Throughout this document, values are a machine-learned model's estimates of what the named functional would produce, not calculations or measurements. Some random noise has been added.

The incremental binding energy (separate cluster and interstitial minus the combined complex, all neutral) obtained with ML-estimated HSE06 for the O interstitial added to a vacancy with two Te on neighbouring lattice sites in Ge (Fd-3m) is 1.6 eV.
The ML-estimated r2SCAN result for the dopant segregation energy of Na on Ge(111) with the Se_Ge substitutional defect at the interface (remark: an idealized interface) is -2.2 eV.
What does ML-estimated r2SCAN give for the dopant segregation energy (positive if the dopant prefers the semiconductor interior to every interface site) of an interstitial N atom at the interface of Sr (fcc) on Si(001) (remark: an idealized interface)? -2.6 eV.
In this work, the binding energy (cost of moving the two defects far apart, all species neutral) for the H interstitial adjacent to a single Zr interstitial in bulk hexagonal BN at the ML-estimated HSE06 level is about 3.45 eV.
Method: ML-estimated HSE06; property: defect binding energy (pair and separate parts all uncharged, positive means bound); structure: a substitutional Hf atom as a nearest neighbour of As on the Ge sublattice in Ge (Fd-3m); value: 1.0 eV.
Estimated binding energy for one As atom in place of a host O atom directly beside the Ag_i defect in rhombohedral LaAlO3 (remark: all defects neutral) (ML-estimated HSE06): 3.90 eV.
Estimated pair binding energy (energy of the isolated neutral defects minus that of the neutral pair) for the Si vacancy adjacent to Na occupying one Si site in 3C-SiC (ML-estimated HSE06): about 2.6 eV.
When HfSiO4 with the O interstitial sitting right next to an interstitial Mn atom (remark: all defects neutral) is treated with ML-estimated HSE06, the binding energy is about 4.4 eV.
ML-estimated HSE06 puts the binding energy for a complex of Se on the O sublattice and the S_i defect at nearest-neighbour separation in rock-salt MgO (remark: all defects neutral) at 0.12 eV.
Applied to a vacant site bordered by three P in substitutional positions in silicon with an extra Nb atom between lattice sites attached (remark: all defects neutral), ML-estimated HSE06 gives the incremental interstitial binding energy as 2.4 eV.
ML-estimated r2SCAN | one Sb atom in place of a host Si atom at the Rh2Ge (Co2Si type)/SiGe(001) interface (remark: an idealized interface) | bulk-to-interface transfer energy (dopant energy at the best interface site minus that in the semiconductor) | -1.2 eV
When one Ba atom in place of a host La atom paired with Al on the La sublattice at nearest-neighbour distance in La2O3 (P-3m1) (remark: all defects neutral) is treated with ML-estimated HSE06, the defect-defect binding energy is 0.4 eV.
